Estimates for ideal, clean interfaces

compound & theory & work of separation W$_{sep}$ [J m⁻²] \\
\hline
film of Ni$_2$Si(100) on YCu$_5$(0001) & surrogate r2SCAN+rVV10 & 3.36 \\
film of hexagonal CdS(0001)A on Sb$_2$Te$_2$Se(0001) & surrogate r2SCAN+rVV10 & 0.22 \\